Output of a DFT surrogate for known or invented materials.

Calculations on RaPSbO6 in #163 with ML-r2SCAN meta-GGA yield an estimated slope of the minimum direct gap vs. ln(V/V_0) of -5.98 eV.